Values estimated by a neural network for materials that may not exist (not calculations).

## monoclinic BaRhSn2 in P21/m, No. 11
ML-DFT (r2SCAN) results
electronic density of states at the Fermi level N(E_F): 0.47 per eV per atom